Values estimated by a neural network for known or invented materials (not calculations):

| formula | symmetry | system | theory | result |
|---|---|---|---|---|
| solid solution of hafnium in silver at a temperature of 600 K | - | - | ML-r2SCAN meta-GGA | grain boundary segregation free energy -0.09 eV |
| HfTiSbP | P63mc | Sb migration by the interstitial mechanism, charge: 2, path: the easiest | ML-HSE06 on a learned potential's paths | activation barrier for hopping 0.67 eV |